* R-3m Bi2Se3(0001) on F-43m GaAs(110): ML-r²SCAN+rVV10 with HSE06 band edges VBM of the film relative to the substrate -0.72 eV
* F-43m AlAs(110) on P21/m Bi2In4S9(101): ML-r²SCAN+rVV10 with HSE06 band edges VBM of the film relative to the substrate 0.87 eV
* zinc-blende ZnTe(110)/orthorhombic TlI(001) stack: ML-r²SCAN+rVV10 with HSE06 band edges VBM of the film relative to the substrate 0.89 eV
* cubic CaO(100)/monoclinic HfS₃(001) stack: ML-r²SCAN+rVV10 with HSE06 band edges VBM of the film relative to the substrate 0.89 eV
* tetragonal Cu₂ZnSnSe₄(001)/hexagonal AgCoO₂(0001) stack: ML-r²SCAN+rVV10 with HSE06 band edges VBM of the film relative to the substrate 0.72 eV
* tetragonal LaOF(100)/chalcopyrite CuAlTe₂(001) stack: ML-r²SCAN+rVV10 with HSE06 band edges VBM of the film relative to the substrate -0.69 eV
* P212121 Ag2SiO3(001) on P63/m LaBr3(10-11): ML-r²SCAN+rVV10 with HSE06 band edges VBM of the film relative to the substrate 0.77 eV
* cubic NaBr(100)/rhombohedral LaAlO₃(112̄0) stack, fit 2: ML-r²SCAN+rVV10 with HSE06 band edges VBM of the film relative to the substrate 0.27 eV
* tetragonal CuGaS₂(110)/monoclinic MgWO₄(110) stack: ML-r²SCAN+rVV10 with HSE06 band edges VBM of the film relative to the substrate 3.20 eV
* ε-GaSe(0001)/orthorhombic PbO(100) stack: ML-r²SCAN+rVV10 with HSE06 band edges VBM of the film relative to the substrate 0.25 eV
* P21/c La2SiO5(010) on Fm-3m PbSe(100): ML-r²SCAN+rVV10 with HSE06 band edges VBM of the film relative to the substrate -2.90 eV
* R-3m Bi2GeTe4(0001) on Fm-3m Ar(111): ML-r²SCAN+rVV10 with HSE06 band edges VBM of the film relative to the substrate 5.87 eV
* Fm-3m NaCl(110) on Pnma SnSe(100): ML-r²SCAN+rVV10 with HSE06 band edges VBM of the film relative to the substrate -3.03 eV
* orthorhombic CaTiO₃(100)/cubic SrTiO₃(100) stack: ML-r²SCAN+rVV10 with HSE06 band edges VBM of the film relative to the substrate -0.45 eV
* tetragonal AgAuF₄(100)/orthorhombic AlGaN₂(100) [wurtzite (11-20)] stack: ML-r²SCAN+rVV10 with HSE06 band edges VBM of the film relative to the substrate 0.06 eV
* orthorhombic SnS(100)/tetragonal SrWO₄(001) stack: ML-r²SCAN+rVV10 with HSE06 band edges VBM of the film relative to the substrate 3.65 eV